Calculated results with some random noise added

hafnon, HfSiO4, N on O's site next to a vacancy of O | approximate HSE06 | transition level above valence band (+2/+1) 2.41 eV